Estimated by a model fitted to DFT

At the ML-predicted r2SCAN+rVV10 level, Pm-3m Fe4N(111) on Pm-3m NdHg(100) shows an ideal work of separation (W_sep) of 3.2 J/m^2.